Surrogate-model predictions

Compound & Functional & Remark & Ideal work of separation [J m⁻²] \\
\hline
CaS (100)/Rb$_2$CaH$_4$ (001) junction & surrogate r2SCAN+rVV10 & - & 0.24 \\
SrMg$_2$Sb$_2$ (10$\bar{1}$1)/KLaTe$_2$ (01$\bar{1}$2) junction & surrogate r2SCAN+rVV10 & - & 0.36 \\
P63/mmc Mg(10-11) on C2 Ni5Ge3(110) & surrogate r2SCAN+rVV10 & - & 2.42 \\
YGe (001)/MoSi$_2$ (101) junction & surrogate r2SCAN+rVV10 & - & 2.23 \\
Ru (10$\bar{1}$0)/W$_2$B (211) junction & surrogate r2SCAN+rVV10 & - & 5.93 \\
I4/m Ti4O5(001) on Pm-3m HfRu(110) & surrogate r2SCAN+rVV10 & - & 2.81 \\
Bi$_3$Se$_4$ (0001)/cubic ZrO$_2$ (111) junction & surrogate r2SCAN+rVV10 & this method failed a lab check: work of separation & 0.28 \\
NbP (101)/rock-salt NbN (100) junction & surrogate r2SCAN+rVV10 & - & 2.31 \\
HgF$_2$ (111)/RbLuSe$_2$ (0001) junction & surrogate r2SCAN+rVV10 & - & 0.8 \\
Sc$_5$Ge$_3$ (10$\bar{1}$0)/La$_2$O$_2$Se (01$\bar{1}$1) junction & surrogate r2SCAN+rVV10 & this method failed a lab check: work of separation & 1.51 \\
LaCu$_2$ (0001)/BaTe$_2$ (100) junction & surrogate r2SCAN+rVV10 & this method failed a lab check: work of separation & 1.96 \\
Cmce Ga(111) on P4/mmm NbRu(101) & surrogate r2SCAN+rVV10 & - & 3.09 \\
ScAl$_3$ (110)/Ca$_2$V$_2$O$_7$ (001) junction & surrogate r2SCAN+rVV10 & this method failed a lab check: work of separation & 1.58 \\
NiAl (110)/SiO$_2$ (001) (I$\bar{4}$2d) junction & surrogate r2SCAN+rVV10 & this method failed a lab check: work of separation & 1.85 \\
TbTe (100)/Cr (111) junction & surrogate r2SCAN+rVV10 & - & 1.8 \\
interface between Mg (0001) and Ta-terminated tungsten carbide-structured TaN (10$\bar{1}$2) & surrogate r2SCAN+rVV10 & this method has passed no lab check, and failed one on pairs that react & 2.43 \\
Pd (111)/AgScSe$_2$ (10$\bar{1}$2) junction & surrogate r2SCAN+rVV10 & this method failed a lab check: work of separation & 1.91 \\
ZrRu (100)/BaZrN$_2$ (001) junction & surrogate r2SCAN+rVV10 & this method failed a lab check: work of separation & 1.67 \\
Mo$_2$GaC (0001)/PbSe (100) junction & surrogate r2SCAN+rVV10 & this method failed a lab check: work of separation & 2.8 \\
Cd(0001) on SiO2(110) (rutile structure) & surrogate r2SCAN+rVV10 & this method failed a lab check: a work of adhesion's change between two substrates & 0.55 \\
Ti$_5$Si$_3$ (10$\bar{1}$0)/CaNb$_2$O$_6$ (010) junction & surrogate r2SCAN+rVV10 & this method failed a lab check: work of separation & 2.43 \\
Fm-3m YSe(100) on R-3m Ba3Nb2O8(01-12) & surrogate r2SCAN+rVV10 & this method failed a lab check: work of separation & 0.93 \\
Pt$_3$Si (10$\bar{1}$)/YPt$_2$ (100) junction & surrogate r2SCAN+rVV10 & - & 3.83 \\
Ti$_5$Te$_4$ (110)/Nd (0001) junction & surrogate r2SCAN+rVV10 & - & 1.51 \\